Crystal  Space group  Functional  Sunlight absorbed by an opaque piece [%]
HgRhSe₄  C2/m  ML-r²SCAN+rVV10  49
Ta₆Al₃Sb₂Te₉  Immm  ML-r²SCAN+rVV10  58
Ti₆SiAs₂Te₃  C2/m  ML-r²SCAN+rVV10  52
Y2PdAuAl4  P63/mmc  ML-r²SCAN  44
Cs₆Ba₄Ca₄Pd₃  P4̄3m  ML-r²SCAN  45
TiIn₂Pt  P4/mmm  ML-r²SCAN  45
ZrNbNi₂Ge₄  P4mm  ML-r²SCAN  43
Ba₈Ag₅Au  I4̄  ML-r²SCAN  42
Eu3Sc8AgB12Ru14  P21  ML-r²SCAN  48
Ca₃Au₄Al₇  C2/m  ML-r²SCAN  32
Mn₃In₉Ga₃Ir₂  C2  ML-r²SCAN  39
Sn₅IrGe₄  P4/mmm  ML-r²SCAN  29
V2RuIr  P21/m  ML-r²SCAN  37
La4Al2W5C8  Cmc21  ML-r²SCAN  50
La₂Rh₃PdSi₄  P4̄m2  ML-r²SCAN  41
TaCr₂Ni₉  P4/mmm  ML-r²SCAN  37
Rh₃Cu₄In  I4/mmm  ML-r²SCAN  36
Sr₆Ca₂CoRu  Pm3̄m  ML-r²SCAN  40
Al₂RhB₃  P6₃/mmc  ML-r²SCAN  50
CrPt₄Cu₃  I4/mmm  ML-r²SCAN  32
LaSr2Te4  Pmma  ML-r²SCAN  70
Au₃Se₄  P6₃/m  ML-r²SCAN  60
Sr5Sn3  I4/mcm  ML-r²SCAN  56
Y₂Pd₅Ag  I4/mmm  ML-r²SCAN  48
TmRhCr₄  Pbam  ML-r²SCAN  44
HfIrSn₂  Cmcm  ML-r²SCAN  46
Zr₃Ru₂In  P4/mmm  ML-r²SCAN  43
Fe4I3BrF12  C2/m  ML-r²SCAN+U  74
Nb₅Pt₄Cu  Pc  ML-r²SCAN  36
La₂Ge₂Se₂Br₃  I4/mmm  ML-r²SCAN+rVV10  67
Al₂GeSb₂  Pmm2  ML-r²SCAN+rVV10  56
AuZn₂Al  Pmm2  ML-r²SCAN  26